Estimates for ideal, clean interfaces

Calculations on LaMg3(111) [Fm-3m] deposited on NiTiO3(0001) [R-3] with surrogate r2SCAN+rVV10 (remark: this method failed a lab check: work of separation) yield a work of interfacial separation of 2.86 J/m^2. Calculations on La4Ti3O12(10-14) [R-3] deposited on Rb2PtC2(10-10) [P-3m1] with surrogate r2SCAN+rVV10 yield a work of interfacial separation of 0.73 J/m^2. Calculations on Cd2GeAs4(001) [Pnma] deposited on ZrO2(100) [Pca2_1] with surrogate r2SCAN+rVV10 yield a work of interfacial separation of 0.65 J/m^2. With surrogate r2SCAN+rVV10, we obtain for KBr(100) [Fm-3m] deposited on CuAlO2(11-20) [R-3m] a work of interfacial separation of 0.63 J/m^2. With surrogate r2SCAN+rVV10, we obtain for Ta2Si(211) [I4/mcm] deposited on ZnSe(100) [F-43m] (remark: this method failed a lab check: work of separation) a work of interfacial separation of 1.82 J/m^2. Calculations on Hf2Si(101) [I4/mcm] deposited on Ag(100) [Fm-3m] with surrogate r2SCAN+rVV10 yield a work of interfacial separation of 2.53 J/m^2. Calculations on Im-3m Na(110) on Cmcm TaB(001) with surrogate r2SCAN+rVV10 yield a work of interfacial separation of 1.33 J/m^2. With surrogate r2SCAN+rVV10, we obtain for HoRh(100) [Pm-3m] deposited on PtSi(101) [Pnma] a work of interfacial separation of 3.9 J/m^2. With surrogate r2SCAN+rVV10, we obtain for TiIr3(111) [Pm-3m] deposited on Co(0001) [P6_3/mmc] a work of interfacial separation of 4.62 J/m^2. With surrogate r2SCAN+rVV10, we obtain for Au(111) [Fm-3m] deposited on Ir4Si5(001) [P2_1/m] a work of interfacial separation of 2.39 J/m^2. Calculations on Ti3O(0001) [P-31c] deposited on HfMo2(111) [Fd-3m] with surrogate r2SCAN+rVV10 yield a work of interfacial separation of 5.75 J/m^2. Calculations on NdAlO3(11-20) [R-3c] deposited on GdGaO3(100) [Pnma] with surrogate r2SCAN+rVV10 yield a work of interfacial separation of 2.9 J/m^2. Calculations on Re(10-10) [P6_3/mmc] deposited on TaSb2(001) [C2/m] with surrogate r2SCAN+rVV10 yield a work of interfacial separation of 4 J/m^2. Calculations on Bi(0001) [R-3m] deposited on Nd2O3(0001) [P-3m1] with surrogate r2SCAN+rVV10 (remark: this method failed a lab check: work of separation) yield a work of interfacial separation of 0.32 J/m^2. Calculations on ScAl3(100) [Pm-3m] deposited on Rb2HgO2(001) [I4/mmm] with surrogate r2SCAN+rVV10 (remark: this method failed a lab check: work of separation) yield a work of interfacial separation of 1.06 J/m^2. Calculations on TiC(100) [Fm-3m] deposited on YB2(10-11) [P6/mmm] with surrogate r2SCAN+rVV10 yield a work of interfacial separation of 2.76 J/m^2. With surrogate r2SCAN+rVV10, we obtain for Ti3AlN(110) [Pm-3m] deposited on Nb2Se(001) [C2/m] a work of interfacial separation of 2.67 J/m^2. Calculations on Ir2Si(001) [Pnma] deposited on SrMoO4(001) [I4_1/a] with surrogate r2SCAN+rVV10 (remark: this method failed a lab check: work of separation) yield a work of interfacial separation of 0.83 J/m^2. Calculations on Pt(110) [Fm-3m] deposited on GdScO3(100) [Pnma] with surrogate r2SCAN+rVV10 (remark: this method failed a lab check: work of separation) yield a work of interfacial separation of 2.22 J/m^2. Calculations on Ga(001) [Cmce] deposited on Co2FeSi(111) [Fm-3m] with surrogate r2SCAN+rVV10 yield a work of interfacial separation of 3.62 J/m^2. With surrogate r2SCAN+rVV10, we obtain for C2/m CuAl(11-2) on Fm-3m CaSe(100) (remark: this method failed a lab check: work of separation) a work of interfacial separation of 0.78 J/m^2. With surrogate r2SCAN+rVV10, we obtain for Ag2ZnSnS4(001) [I-42m] deposited on Sb2S3(100) [Pnma] a work of interfacial separation of 0.41 J/m^2. With surrogate r2SCAN+rVV10, we obtain for NbAu2(11-20) [P6/mmm] deposited on BaNbO3(100) [Pm-3m] a work of interfacial separation of 2.13 J/m^2. Calculations on Al(001) on RuO2(110) (rutile structure) with surrogate r2SCAN+rVV10 (remark: this method has passed no lab check, and failed one on pairs that react) yield a work of separation (WoS) of 3.83 J/m^2.